1. ordered FeGa1.5Al2.5 (space group Pc): ML-r2SCAN estimated electronic band gap 0.0 eV
2. magnesium zirconate (space group R3c): ML-r2SCAN0 estimated electronic band gap 7.6 eV
3. barium cerium selenide Ba3CeSe7 (space group Imm2): ML-r2SCAN+rVV10 estimated electronic band gap 0.8 eV
4. magnesium palladium gallium antimonide Mg3PdGa3Sb2 (space group P-62m): ML-r2SCAN estimated electronic band gap 0.0 eV
5. C20H14ClNO2 (space group P-1): ML-r2SCAN+rVV10 estimated electronic band gap 2.5 eV
6. Pd3Pb3Bi4 (space group Cmcm): ML-r2SCAN estimated electronic band gap 0.0 eV
7. Ti-Rh-Cu compound Ti3Rh4Cu (space group P4/mmm): ML-r2SCAN estimated electronic band gap 0.0 eV
8. Cs2SiSe3 (space group P-1): ML-r2SCAN estimated electronic band gap 2.7 eV
9. Sn3S (space group Pmm2): ML-r2SCAN+rVV10 estimated electronic band gap 0.0 eV
10. Ta-Ca-Cu compound TaCa2Cu9 (space group R-3m): ML-r2SCAN estimated electronic band gap 0.0 eV
11. Ni3Ge (space group Pm-3m): ML-r2SCAN estimated electronic band gap 0.0 eV
12. Mn2AsTiTe5 (space group P4/mmm): ML-r2SCAN+rVV10 estimated electronic band gap 0.0 eV